Estimated by a model fitted to DFT

## baddeleyite-type HfO2, Mn interstitial next to one Li atom in an interstitial position
ML-HSE06 results
remark: shallow levels aren't counted
distance of the +5/+4 level below the conduction band: 4.42 eV